Estimates for ideal, clean interfaces

We ran ML-r²SCAN+rVV10 on Mg(0001) on Ga2O3(100) (β-gallia structure) (remark: this method failed a lab check: a work of adhesion's change between two substrates) and found that its interfacial cleavage energy is 0.72 J/m².
We ran ML-r²SCAN+rVV10 on Pnma Ni2Ge(100) on P6422 TaSi2(10-11) and found that its work of separation (WoS) is 3.05 J/m².
When Fm-3m Pd(111) on P212121 Ag2GeO3(010) is calculated with ML-r²SCAN+rVV10 (remark: this method failed a lab check: work of separation), the work of separation (WoS) is 1.82 J/m².
When the cubic NaCl(100)/tetragonal CuPN<sub>2</sub>(110) interface is calculated with ML-r²SCAN+rVV10, the work of separation (WoS) is 0.4 J/m².
When Pnnm FeAs2(001) on Pbcm CaNb2O4(010) is calculated with ML-r²SCAN+rVV10, the work of separation (WoS) is 1.39 J/m².
We ran ML-r²SCAN+rVV10 on the tetragonal CaZnF<sub>4</sub>(101)/monoclinic BiVO<sub>4</sub>(11-1) interface and found that its work of separation (WoS) is 1.28 J/m².
We ran ML-r²SCAN+rVV10 on K(110)/Si-terminated 312 MAX-structured Ti<sub>3</sub>SiC<sub>2</sub>(0001) (remark: this method has passed no lab check, and failed one on pairs that react) and found that its interfacial cleavage energy is 1.24 J/m².
We ran ML-r²SCAN+rVV10 on F-43m AlAs(111)B on I4122 CdAs2(100) and found that its work of separation (WoS) is 1.21 J/m².
When the hexagonal Re(10-11)/orthorhombic Pd<sub>7</sub>Se<sub>4</sub>(010) interface is calculated with ML-r²SCAN+rVV10, the work of separation (WoS) is 3.64 J/m².
We ran ML-r²SCAN+rVV10 on the hexagonal Ru(0001)/orthorhombic Mo<sub>2</sub>C(010) interface and found that its work of separation (WoS) is 5.13 J/m².
We ran ML-r²SCAN+rVV10 on the orthorhombic ZrGe<sub>2</sub>(010)/cubic ScAuSn(110) interface (remark: this method failed a lab check: work of separation) and found that its work of separation (WoS) is 2.3 J/m².
We ran ML-r²SCAN+rVV10 on P4/mmm CoPt(100) on P21/m TaSe3(10-1) and found that its work of separation (WoS) is 1.34 J/m².
When Ni(111)/rock salt-structured NaF(001) is calculated with ML-r²SCAN+rVV10 (remark: this method failed a lab check: a work of adhesion's change between two substrates), the interfacial cleavage energy is 0.42 J/m².
We ran ML-r²SCAN+rVV10 on the trigonal V<sub>6</sub>C<sub>5</sub>(0001)/hexagonal Re(0001) interface and found that its work of separation (WoS) is 5.89 J/m².
We ran ML-r²SCAN+rVV10 on the cubic Rb<sub>3</sub>AuO(100)/SiO<sub>2</sub>(001) (I-42d) interface and found that its work of separation (WoS) is 1.44 J/m².
When the trigonal NiTe<sub>2</sub>(0001)/tetragonal TiSb<sub>2</sub>(101) interface is calculated with ML-r²SCAN+rVV10, the work of separation (WoS) is 0.86 J/m².
When the rhombohedral Pt<sub>2</sub>Te<sub>3</sub>(0001)/orthorhombic Zr<sub>3</sub>AlN(001) interface is calculated with ML-r²SCAN+rVV10, the work of separation (WoS) is 1.73 J/m².
We ran ML-r²SCAN+rVV10 on the rhombohedral FeBO<sub>3</sub>(10-11)/hexagonal MoS<sub>2</sub>(0001) interface and found that its work of separation (WoS) is 0.35 J/m².
When the tetragonal ZrH<sub>2</sub>(101)/orthorhombic Si<sub>2</sub>N<sub>2</sub>O(010) interface is calculated with ML-r²SCAN+rVV10 (remark: this method failed a lab check: work of separation), the work of separation (WoS) is 1.94 J/m².
When the hexagonal Mg(10-10)/orthorhombic TaB(010) interface is calculated with ML-r²SCAN+rVV10, the work of separation (WoS) is 3.17 J/m².
When the orthorhombic NiSb<sub>2</sub>(010)/rhombohedral Al<sub>2</sub>O<sub>3</sub>(11-23) interface is calculated with ML-r²SCAN+rVV10 (remark: this method failed a lab check: work of separation), the work of separation (WoS) is 0.77 J/m².
When the cubic NdHg(110)/cubic ZrW<sub>2</sub>(110) interface is calculated with ML-r²SCAN+rVV10, the work of separation (WoS) is 3.19 J/m².
We ran ML-r²SCAN+rVV10 on NiAl(110)/tugarinovite-structured WO<sub>2</sub>(100) (remark: this method has passed no lab check, and failed one on pairs that react) and found that its interfacial cleavage energy is 1.68 J/m².
When the monoclinic Nb<sub>2</sub>Se<sub>3</sub>(10-1)/rhombohedral RbTmS<sub>2</sub>(0001) interface is calculated with ML-r²SCAN+rVV10 (remark: this method failed a lab check: work of separation), the work of separation (WoS) is 0.27 J/m².
When the tetragonal MnPd(001)/tetragonal Ni<sub>2</sub>B(101) interface is calculated with ML-r²SCAN+rVV10, the work of separation (WoS) is 3.95 J/m².
When P6/mmm YbSi2(10-11) on P4mm BaTiO3(110) is calculated with ML-r²SCAN+rVV10 (remark: this method failed a lab check: work of separation), the work of separation (WoS) is 1.51 J/m².
We ran ML-r²SCAN+rVV10 on the monoclinic HfSe<sub>3</sub>(10-1)/cubic InAs(110) interface and found that its work of separation (WoS) is 0.49 J/m².
We ran ML-r²SCAN+rVV10 on Pm-3m HoHg(110) on R-3m Ba3As2O8(0001) (remark: this method failed a lab check: work of separation) and found that its work of separation (WoS) is 1.03 J/m².
When I4/mmm Dy2O2Te(102) on P63mc CdSe(11-20) is calculated with ML-r²SCAN+rVV10, the work of separation (WoS) is 0.47 J/m².
We ran ML-r²SCAN+rVV10 on the cubic Ag<sub>2</sub>O(100)/orthorhombic KO(110) interface and found that its work of separation (WoS) is 1.16 J/m².
We ran ML-r²SCAN+rVV10 on Pm-3m RuAl(110) on P-3m1 La2O2S(01-11) (remark: this method failed a lab check: work of separation) and found that its work of separation (WoS) is 1.34 J/m².
We ran ML-r²SCAN+rVV10 on the cubic CaSe(100)/trigonal Hf<sub>2</sub>N<sub>2</sub>S(0001) interface and found that its work of separation (WoS) is 0.66 J/m².